* Hg3AgY4(001) surface (I4/mmm): ML-r2SCAN meta-GGA work function φ 3.6 eV
* rhombohedral Bi(0001) on top of sillenite-type Bi12SiO20(100): ML-r²SCAN+rVV10 with HSE06 band edges (remark: this method failed a lab check) electron barrier height 1.0 eV
* C9H19AlN2 (Pmmn): ML-r²SCAN+rVV10 bulk modulus B0 11 GPa
* 4H-SiC–a-Be0.6B0.4O1.2 interface: ML-r²SCAN with hybrid band edges (remark: a learned potential made the glass; this method failed a lab check) CBO (Be0.6B0.4O1.2 relative to 4H-SiC) 2.5 eV
* Rh(001) on a Si-terminated RuSi(111) (caesium chloride type) substrate: ML-r²SCAN+rVV10 (remark: this method failed a lab check) separation work 4.5 J m⁻²
* BiSnTe2I (P321): ML-r²SCAN+rVV10 formation energy -0.3 eV/atom
* MnCdPbI6 (P-31c): ML-r²SCAN+U+rVV10 hole effective mass mp* 1.3 m0
* α-Ga2O3(0001) with a FeNi3 overlayer: ML-r2SCAN meta-GGA interface energy E_int 2.3 J m⁻²